# ML estimates (not first-principles results)

When GaRhO3 (space group C2/m, #12) is calculated with ML-r²SCAN, the cohesive energy of the solid is 4.84 eV atom⁻¹.

We ran ML-r2SCAN+rVV10 on MnCuZnP2 (space group Pmmn, #59) and found that its elastic stiffness C33 is 143 GPa.